# Properties predicted by machine learning for possibly hypothetical materials (not calculations)

compound & symmetry & theory & result \\
\hline
LiCa12Mg4Cd4In12Ag3 & #123 & ML-DFT (r2SCAN) & plasma frequency ωp 4.21 eV \\
CaPt2Si3 & #12 & ML-DFT (r2SCAN) & unscreened plasma frequency ωp from the r²SCAN functional 3.67 eV \\
Ca4Ga2Si5 & #10 & ML-DFT (r2SCAN) & plasma frequency ωp 3.41 eV \\
Ba3Ag2Al2Sb2 & #129 & ML-r2SCAN+rVV10 & plasma frequency ωp 2.45 eV \\